Output of a DFT surrogate (not simulated directly):

When amorphous In–Se (33 at.% In and 67 at.% Se) is calculated with ML-r2SCAN+rVV10 (remark: a learned potential made the glass), the Young's modulus E is 29.6 GPa. We ran ML-r2SCAN+rVV10 on amorphous B0.54C0.46:H (13 at.% H, mass density 3.674 g cm⁻³) (remark: a learned potential made the glass) and found that its Young's modulus E is 702 GPa. We ran ML-r2SCAN+rVV10 on amorphous aluminum phosphorus oxide (P/(Al+P) = 0.24) (remark: a learned potential made the glass) and found that its Young's modulus E is 115 GPa. When amorphous aluminum zirconium tantalum oxide (Zr/(Al+Zr+Ta) = 0.15, Ta/(Al+Zr+Ta) = 0.12) is calculated with ML-r2SCAN+rVV10 (remark: a learned potential made the glass), the Young's modulus E is 148 GPa.